Machine-learning estimates, not calculations

{"formula": "NdMg₂(110)/tribarium silicate (112) junction", "xc": "surrogate r2SCAN+rVV10", "remark": "this method failed a lab check: work of separation", "work of separation [J/m²]": 0.97}
{"formula": "P6/mmm ZrB2(10-11) on I4/mmm HfH2(101)", "xc": "surrogate r2SCAN+rVV10", "work of separation [J/m²]": 3.15}
{"formula": "technetium(10-10)/Mo₅Ge₃(110) junction", "xc": "surrogate r2SCAN+rVV10", "work of separation [J/m²]": 4.41}
{"formula": "zinc(0001)/niobium tetratelluride (110) junction", "xc": "surrogate r2SCAN+rVV10", "work of separation [J/m²]": 0.54}
{"formula": "Cu₂SiS₃(010)/Ag₂BaGeS₄(110) junction", "xc": "surrogate r2SCAN+rVV10", "work of separation [J/m²]": 0.64}
{"formula": "P63mc Ru7B3(10-10) on I-42d CuBSe2(110)", "xc": "surrogate r2SCAN+rVV10", "remark": "this method failed a lab check: work of separation", "work of separation [J/m²]": 2.33}
{"formula": "Im-3m Ir3Ge7(100) on Fm-3m Ca(100)", "xc": "surrogate r2SCAN+rVV10", "work of separation [J/m²]": 2.35}
{"formula": "HgCdTe₂(100) [zincblende (110)]/AgScO₂(01-12) junction", "xc": "surrogate r2SCAN+rVV10", "work of separation [J/m²]": 0.64}
{"formula": "technetium(0001)/Ru₇B₃(0001) junction", "xc": "surrogate r2SCAN+rVV10", "work of separation [J/m²]": 5.38}
{"formula": "P3121 IrGe4(10-11) on F-43m HfPdSn(100)", "xc": "surrogate r2SCAN+rVV10", "remark": "this method failed a lab check: work of separation", "work of separation [J/m²]": 2.07}
{"formula": "tantalum pentoxide (100)/rhombohedral alumina(0001) junction", "xc": "surrogate r2SCAN+rVV10", "work of separation [J/m²]": 1.19}
{"formula": "bismuth(0001)/Na₂PtO₂(001) junction", "xc": "surrogate r2SCAN+rVV10", "remark": "this method failed a lab check: work of separation", "work of separation [J/m²]": 0.35}
{"formula": "F-43m ZnTe(100) on Fdd2 Sr3As4(110)", "xc": "surrogate r2SCAN+rVV10", "work of separation [J/m²]": 0.7}
{"formula": "Ir(111) on B-ended W2B(001) (CuAl2 structure)", "xc": "surrogate r2SCAN+rVV10", "remark": "this method has passed no lab check, and failed one on pairs that react", "work of separation [J/m²]": 4.67}
{"formula": "tantalum nitride (10-10) [P-62m]/YGe(010) junction", "xc": "surrogate r2SCAN+rVV10", "work of separation [J/m²]": 3.33}
{"formula": "nickel carbide (11-23)/Hf₂Te(100) junction", "xc": "surrogate r2SCAN+rVV10", "work of separation [J/m²]": 2.83}
{"formula": "ScPt(110)/thorium monophosphide (100) junction", "xc": "surrogate r2SCAN+rVV10", "work of separation [J/m²]": 1.66}
{"formula": "cadmium oxide (100)/molybdenum diselenide (0001) junction", "xc": "surrogate r2SCAN+rVV10", "work of separation [J/m²]": 0.52}
{"formula": "Hf₃Ge₂(100)/beryllium telluride (100) junction", "xc": "surrogate r2SCAN+rVV10", "remark": "this method failed a lab check: work of separation", "work of separation [J/m²]": 1.93}
{"formula": "titanium silicon carbide (0001)/barium molybdate (101) junction", "xc": "surrogate r2SCAN+rVV10", "remark": "this method failed a lab check: work of separation", "work of separation [J/m²]": 2.02}
{"formula": "beryllium(0001)/platinum(110) junction", "xc": "surrogate r2SCAN+rVV10", "work of separation [J/m²]": 4.97}
{"formula": "dihafnium silicide (101)/Cu₂CdSiSe₄(010) junction", "xc": "surrogate r2SCAN+rVV10", "remark": "this method failed a lab check: work of separation", "work of separation [J/m²]": 1.83}
{"formula": "Ir₃Si(001)/Ir₃Si₄(100) junction", "xc": "surrogate r2SCAN+rVV10", "work of separation [J/m²]": 4.61}
{"formula": "lutetium(0001)/zirconium dihydride (101) junction", "xc": "surrogate r2SCAN+rVV10", "work of separation [J/m²]": 2.34}